amorphous Ca0.64La0.36O0.215N0.644 / ML-r2SCAN+rVV10 (remark: a learned potential made the glass) / E_form -1.59 eV/atom